Surrogate-model predictions for real and hypothetical materials (not simulated directly):

Rb2AuBr5 in I4mm, no. 107 | ML-r2SCAN+rVV10 | estimated smallest direct band-gap energy Eg,dir 0.8 eV
CsCrSnS4 in Pm | ML-hybrid DFT (HSE06) | estimated smallest direct band-gap energy Eg,dir 2.4 eV
Hg2O3F3 in Cmc21, no. 36 | ML-hybrid DFT (HSE06) | estimated smallest direct band-gap energy Eg,dir 2.1 eV
RbCeLiS3 in Cmcm, no. 63 | ML-hybrid DFT (HSE06) | estimated smallest direct band-gap energy Eg,dir 2.5 eV
K2HfS4 in Pbca, no. 61 | ML-r2SCAN+rVV10 | estimated smallest direct band-gap energy Eg,dir 2.4 eV
Ta4Cr4Bi3SeO24 in P21/c, no. 14 | ML-r2SCAN+U | estimated smallest direct band-gap energy Eg,dir 1.3 eV
CsGaHfSe4 in C2/m | ML-hybrid DFT (HSE06) | estimated smallest direct band-gap energy Eg,dir 2.0 eV
calcium antimonide (Ca3Sb2) in R-3, no. 148 | ML-DFT (r2SCAN) | estimated smallest direct band-gap energy Eg,dir 1.5 eV
BaTm2MgO5 in R3, no. 146 | ML-hybrid DFT (HSE06) (remark: 4f levels left out) | estimated smallest direct band-gap energy Eg,dir 5.3 eV
Al2Ge2O7 in C2/c | ML-PBE0 | estimated smallest direct band-gap energy Eg,dir 6.6 eV
Li4ScGeS6 in P-1, no. 2 | ML-r2SCANh | estimated smallest direct band-gap energy Eg,dir 1.9 eV
LaNdTiO5 in P21/c | ML-r2SCAN+rVV10 (remark: 4f levels left out) | estimated smallest direct band-gap energy Eg,dir 3.9 eV
Lu3Mg3Ga2Si6O21 in P21 | ML-hybrid DFT (HSE06) | estimated smallest direct band-gap energy Eg,dir 1.8 eV
Na3Ga3PdO8 in R-3m | ML-hybrid DFT (HSE06) | estimated smallest direct band-gap energy Eg,dir 3.8 eV
Ba4Fe2Hf2O11 in P4/mmm, no. 123 | ML-hybrid DFT (HSE06) | estimated smallest direct band-gap energy Eg,dir 3.3 eV
LiBeN in R3m, no. 160 | ML-hybrid DFT (HSE06) | estimated smallest direct band-gap energy Eg,dir 4.4 eV
Ba2ScGaO5 in Cm, no. 8 | ML-DFT (r2SCAN) | estimated smallest direct band-gap energy Eg,dir 3.4 eV
C32H30CoN2O10 in P-1, no. 2 | ML-DFT (r2SCAN) | estimated smallest direct band-gap energy Eg,dir 1.4 eV
ZnIn2Ga2O7 in P63mc, no. 186 | ML-DFT (PBEsol) | estimated smallest direct band-gap energy Eg,dir 1.2 eV
AlScCl6 in P-31c | ML-hybrid DFT (HSE06) | estimated smallest direct band-gap energy Eg,dir 5.2 eV
Zn2Be3Te5 in P21 | ML-hybrid DFT (HSE06) | estimated smallest direct band-gap energy Eg,dir 3.0 eV
SiGa(AsF6)F6 in P1 | ML-r2SCAN+U+rVV10 | estimated smallest direct band-gap energy Eg,dir 5.9 eV
Sn3O4 in Fmm2 | ML-r2SCAN+U | estimated smallest direct band-gap energy Eg,dir 2.1 eV
NaIrSbO5 in P21/c, no. 14 | ML-hybrid DFT (HSE06) | estimated smallest direct band-gap energy Eg,dir 1.4 eV
Ce4O4I3Br in P4mm, no. 99 | ML-hybrid DFT (HSE06) | estimated smallest direct band-gap energy Eg,dir 3.1 eV
C4H4KN3O5 in P21/c, no. 14 | ML-hybrid DFT (HSE06) | estimated smallest direct band-gap energy Eg,dir 5.1 eV
KTi(SO4)2·H2O in P21/m, no. 11 | ML-r2SCAN+U | estimated smallest direct band-gap energy Eg,dir 2.1 eV
C14H12O4Se in Cc, no. 9 | ML-r2SCAN+rVV10 | estimated smallest direct band-gap energy Eg,dir 3.3 eV
Ti2IBr3 in Pmn21 | ML-hybrid DFT (HSE06) | estimated smallest direct band-gap energy Eg,dir 2.8 eV
GaBa4CuO4(CO3)2 in I-42m, no. 121 | ML-hybrid DFT (HSE06) | estimated smallest direct band-gap energy Eg,dir 3.2 eV
C6H24Al2MnN2 in C2/c, no. 15 | ML-hybrid DFT (HSE06) | estimated smallest direct band-gap energy Eg,dir 4.8 eV
LuRuO4 in Cmmm, no. 65 | ML-hybrid DFT (HSE06) | estimated smallest direct band-gap energy Eg,dir 1.8 eV